{"formula": "silicon lanthanum aluminum oxide glass (Si0.73La0.23Al0.04O1.865)", "xc": "an ML model of a learned potential", "volumetric mass density [g/cc]": 3.21}
{"formula": "Se-Te-Si-Ga glass (25 at.% Te, 18 at.% Si and 6 at.% Ga, balance Se)", "xc": "an ML model of a learned potential", "volumetric mass density [g/cc]": 4.07}
{"formula": "amorphous Al45La29Cu17Si9 oxide", "xc": "an ML model of a learned potential", "volumetric mass density [g/cc]": 4.22}
{"formula": "S-Ge-Se glass (32 at.% Ge and 23 at.% Se, balance S)", "xc": "an ML model of a learned potential", "volumetric mass density [g/cc]": 2.93}
{"formula": "Sb-As-Al-Ge glass (28 at.% As, 12 at.% Al and 8 at.% Ge, balance Sb)", "xc": "an ML model of a learned potential", "volumetric mass density [g/cc]": 5.34}
{"formula": "amorphous silicon aluminum yttrium oxynitride (Al/(Si+Al+Y) = 0.34, Y/(Si+Al+Y) = 0.12, N/(N+O) = 0.08)", "xc": "an ML model of a learned potential", "volumetric mass density [g/cc]": 2.86}
{"formula": "amorphous S90La6Ta4 oxynitride with 22% N", "xc": "an ML model of a learned potential", "volumetric mass density [g/cc]": 3.39}
{"formula": "Se-Ga-Sb-Te glass (18 at.% Ga, 16 at.% Sb and 12 at.% Te, balance Se)", "xc": "an ML model of a learned potential", "volumetric mass density [g/cc]": 5.03}
{"formula": "Si-Ta-O glass (cation ratio Si:Ta = 89:11)", "xc": "an ML model of a learned potential", "volumetric mass density [g/cc]": 2.74}
{"formula": "Se-Ge-Si-As glass (29 at.% Ge, 17 at.% Si and 14 at.% As, balance Se)", "xc": "an ML model of a learned potential", "volumetric mass density [g/cc]": 4.11}
{"formula": "amorphous Ta38Y33Si29 oxynitride with 28% N", "xc": "an ML model of a learned potential", "volumetric mass density [g/cc]": 5.85}
{"formula": "amorphous Al41Te40Mg19 oxynitride with 28% N", "xc": "an ML model of a learned potential", "volumetric mass density [g/cc]": 4.05}
{"formula": "aluminum silicon magnesium oxide glass (Al0.57Si0.28Mg0.15O1.565)", "xc": "an ML model of a learned potential", "volumetric mass density [g/cc]": 2.69}
{"formula": "(Si0.51Ti0.49)O2 glass", "xc": "an ML model of a learned potential", "volumetric mass density [g/cc]": 2.93}
{"formula": "Si24.7Ta9.2O53.5N12.6 glass", "xc": "an ML model of a learned potential", "volumetric mass density [g/cc]": 3.81}
{"formula": "amorphous S34Ta34Sc32 oxide", "xc": "an ML model of a learned potential", "volumetric mass density [g/cc]": 4.65}
{"formula": "amorphous Sb15Te16Se69", "xc": "an ML model of a learned potential", "volumetric mass density [g/cc]": 4.90}
{"formula": "amorphous Si40Al36Sr24 oxynitride with 26% N", "xc": "an ML model of a learned potential", "volumetric mass density [g/cc]": 3.25}
{"formula": "amorphous Si80Y11Pt9 oxide", "xc": "an ML model of a learned potential", "volumetric mass density [g/cc]": 2.71}
{"formula": "aluminum silicon titanium oxide glass (Al0.61Si0.28Ti0.11O1.695)", "xc": "an ML model of a learned potential", "volumetric mass density [g/cc]": 2.75}
{"formula": "Si30.6Ta4.2O52.2N13 glass", "xc": "an ML model of a learned potential", "volumetric mass density [g/cc]": 3.08}
{"formula": "As-S-Sb-Si-Te glass (27 at.% S, 9 at.% Sb, 6 at.% Si and 6 at.% Te, balance As)", "xc": "an ML model of a learned potential", "volumetric mass density [g/cc]": 3.99}
{"formula": "amorphous S52Mg33Sr15 oxynitride with 32% N", "xc": "an ML model of a learned potential", "volumetric mass density [g/cc]": 3.47}
{"formula": "Si25.5Al9Ta3O43.8N18.8 glass", "xc": "an ML model of a learned potential", "volumetric mass density [g/cc]": 3.16}